Surrogate-model predictions

Crystal & Symmetry & System & Method & Result \\
\hline
o-HfO$_2$ & #29 & Cr–K defect pair ($\mathrm{Cr_{i}}$–$\mathrm{K_{i}}$) & ML-HSE & binding energy (energy cost of separating the pair) for $\mathrm{Cr_{i}}$ (q = +1) + $\mathrm{K_{i}}$ (q = +1) -> ($\mathrm{Cr_{i}}$–$\mathrm{K_{i}}$) (q = +2) -0.01 eV \\
cubic GaAs & - & Sr–As defect pair ($\mathrm{Sr_{Ga}}$–$\mathrm{As_{i}}$) & ML-estimated HSE & binding energy (energy cost of separating the pair) for Fermi level at the valence band maximum 0.9 eV \\
4H-SiC & - & Si–vacancy defect pair ($\mathrm{Si_{C}}$–$\mathrm{V_{Si}}$) & ML-predicted HSE & binding energy (energy cost of separating the pair) for $\mathrm{Si_{C}}$ (q = 0) + $\mathrm{V_{Si}}$ (q = -2) -> ($\mathrm{Si_{C}}$–$\mathrm{V_{Si}}$) (q = -2) 2.52 eV \\
beta-Ga2O3 & C2/m & Ca on Ga's site next to interstitial N & surrogate HSE & binding energy (energy cost of separating the pair) for $\mathrm{Ca_{Ga}}$ (q = 0) + $\mathrm{N_{i}}$ (q = +2) -> ($\mathrm{Ca_{Ga}}$–$\mathrm{N_{i}}$) (q = +2) 0.83 eV \\
hexagonal GaN & - & S–Sb defect pair ($\mathrm{S_{N}}$–$\mathrm{Sb_{Ga}}$) & ML-predicted HSE & binding energy (energy cost of separating the pair) for neutral defects -0.67 eV \\
alpha-Al$_2$O$_3$ & - & Be–Se defect pair ($\mathrm{Be_{Al}}$–$\mathrm{Se_{O}}$) & ML-HSE & binding energy (energy cost of separating the pair) for $\mathrm{Be_{Al}}$ (q = +1) + $\mathrm{Se_{O}}$ (q = +3) -> ($\mathrm{Be_{Al}}$–$\mathrm{Se_{O}}$) (q = +4) 2.38 eV \\
diamond cubic Si & - & Mn–Na defect pair ($\mathrm{Mn_{i}}$–$\mathrm{Na_{i}}$) & ML-HSE & binding energy (energy cost of separating the pair) for $\mathrm{Mn_{i}}$ (q = 0) + $\mathrm{Na_{i}}$ (q = +1) + e⁻ -> ($\mathrm{Mn_{i}}$–$\mathrm{Na_{i}}$) (q = 0) 0.35 eV \\
cubic C & #227 & Ge–Ni defect pair ($\mathrm{Ge_{C}}$–$\mathrm{Ni_{i}}$) & estimated HSE & binding energy (energy cost of separating the pair) for $\mathrm{Ge_{C}}$ (q = 0) + $\mathrm{Ni_{i}}$ (q = +1) -> ($\mathrm{Ge_{C}}$–$\mathrm{Ni_{i}}$) (q = +1) 0.11 eV \\
α-quartz GeO$_2$ & #152 & Cl–Na defect pair ($\mathrm{Cl_{O}}$–$\mathrm{Na_{i}}$) & ML-HSE & binding energy (energy cost of separating the pair) for $\mathrm{Cl_{O}}$ (q = 0) + $\mathrm{Na_{i}}$ (q = +1) -> ($\mathrm{Cl_{O}}$–$\mathrm{Na_{i}}$) (q = +1) 0.18 eV \\
sphalerite ZnSe & - & Ti–vacancy defect pair ($\mathrm{Ti_{Zn}}$–$\mathrm{V_{Se}}$) & ML-estimated HSE & binding energy (energy cost of separating the pair) for Fermi level at the conduction band minimum 0.94 eV \\
rhombohedral perovskite LaAlO$_3$ & - & Hf–Mn defect pair ($\mathrm{Hf_{Al}}$–$\mathrm{Mn_{Al}}$) & ML-predicted HSE & binding energy (energy cost of separating the pair) for $\mathrm{Hf_{Al}}$ (q = +1) + $\mathrm{Mn_{Al}}$ (q = -1) -> ($\mathrm{Hf_{Al}}$–$\mathrm{Mn_{Al}}$) (q = 0) 0.31 eV \\
sinoite (Si$_2$N$_2$O) & - & B–In defect pair ($\mathrm{B_{Si}}$–$\mathrm{In_{Si}}$) & ML-estimated HSE & binding energy (energy cost of separating the pair) for $\mathrm{B_{Si}}$ (q = -1) + $\mathrm{In_{Si}}$ (q = -1) -> ($\mathrm{B_{Si}}$–$\mathrm{In_{Si}}$) (q = -2) -0.49 eV \\
wurtzite AlN & #186 & La–H defect pair ($\mathrm{La_{Al}}$–$\mathrm{H_{i}}$) & ML-predicted HSE & binding energy (energy cost of separating the pair) for neutral defects 0.27 eV \\
m-ZrO$_2$ & - & B–Ta defect pair ($\mathrm{B_{Zr}}$–$\mathrm{Ta_{Zr}}$) & ML-HSE & binding energy (energy cost of separating the pair) for neutral defects 3.96 eV \\
tetragonal SrTiO$_3$ & - & B–F defect pair ($\mathrm{B_{Sr}}$–$\mathrm{F_{O}}$) & ML-estimated HSE & binding energy (energy cost of separating the pair) for $\mathrm{B_{Sr}}$ (q = +1) + $\mathrm{F_{O}}$ (q = +1) -> ($\mathrm{B_{Sr}}$–$\mathrm{F_{O}}$) (q = +2) 0.14 eV \\
α-quartz SiO$_2$ & - & N–Sr defect pair ($\mathrm{N_{O}}$–$\mathrm{Sr_{Si}}$) & ML-estimated HSE & binding energy (energy cost of separating the pair) for $\mathrm{N_{O}}$ (q = -1) + $\mathrm{Sr_{Si}}$ (q = -2) -> ($\mathrm{N_{O}}$–$\mathrm{Sr_{Si}}$) (q = -3) -1.85 eV \\